Al₃AsSe₃ in Cm, no. 8 / ML-HSE06 hybrid DFT / predicted E_gap: 1.9 eV
ordered K₀.₅Na₁.₅ZrBr₆ in R3̄, no. 148 / ML-HSE06 hybrid DFT / predicted E_gap: 4.0 eV